Neural-network predictions for materials that may not exist.

Q: What does ML-r²SCAN+rVV10 give for orthorhombic CsLiAc2Se4 (#29)?
A: The formation energy is -2.03 eV/atom.